According to ML-DFT-r2SCAN, CaGeF6 in R-3m, No. 166 has a Young modulus of 69 GPa.
At the ML-DFT-r2SCAN level, LiMgBi2NbC2O3 in R3m shows a Young modulus of 117 GPa.
According to ML-DFT-r2SCAN, RhCa6Ba2 in Fm-3m, No. 225 has a Young modulus of 20.2 GPa.
According to ML-r2SCAN+rVV10, HfRh3N in Pm-3m has a Young modulus of 274 GPa.
According to ML-DFT-r2SCAN, Al2CuCo3Zr2 in P3m1, No. 156 has a Young modulus of 176 GPa.
According to ML-DFT-r2SCAN, Ca4Ge3 in I-43d has a Young modulus of 62 GPa.
At the ML-DFT-r2SCAN level, Sr2TiCuGe5Au2 in P4mm shows a Young modulus of 89 GPa.
According to ML-DFT-r2SCAN, Ni3Al in P4/mmm, No. 123 has a Young modulus of 261 GPa.
According to ML-r2SCAN+rVV10, Ba2SrMg2Ge11Se24 in P1 has a Young modulus of 38.2 GPa.
At the ML-DFT-r2SCAN level, Ge5Pd4 in I4/mmm, No. 139 shows a Young modulus of 77 GPa.
At the ML-DFT-r2SCAN level, Y2MgCaBa2F14 in C2/c, No. 15 shows a Young modulus of 88 GPa.
At the ML-r2SCAN+rVV10 level, ordered GaSiSnAs0.5P0.5 in P-1, No. 2 shows a Young modulus of 113 GPa.